crystal  theory  remark  work of separation [J/m2]
I4/mmm In(101) on Cmc21 ZrGeTe4(010)  ML-r2SCAN+rVV10  this method failed a lab check  0.43
fcc Al(110) on tetragonal LaOF(001), coincidence cell 2  ML-r2SCAN+rVV10  this method failed a lab check  0.94
cubic HfPdSn(110) on cubic BaSnO₃(100)  ML-r2SCAN+rVV10  this method failed a lab check  2.56
tetragonal PbTiO₃(100) on trigonal La₂O₂Se(0001), coincidence cell 3  ML-r2SCAN+rVV10  this method failed a lab check  1.50